Machine-learning estimates, not calculations

| Compound | Theory | Separation work [J/m2] |
|---|---|---|
| cubic NaBr(110)/tetragonal K2PtCl4(201) stack | estimated r2SCAN+rVV10 | 0.24 |
| trirutile MgTa2O6(100)/cubic RbCl(100) stack | estimated r2SCAN+rVV10 | 0.47 |
| rhombohedral Bi(0001)/MAX-phase Ti2GaN(10-10) stack | estimated r2SCAN+rVV10 | 1.03 |
| fcc Ag(100)/tetragonal Zr2Si(101) stack | estimated r2SCAN+rVV10 | 2.39 |